{"compound": "Pm-3m YZn(110) on P-3m1 Hf2N2S(01-11)", "method": "ML-r2SCAN+rVV10 with HSE06 band edges", "remark": "this method failed a lab check", "electron barrier height [eV]": 0.09}
{"compound": "Ba3MgTe2S3", "space_group": "P21, #4", "method": "ML-r2SCAN+rVV10", "hole effective mass [m_e]": 0.93}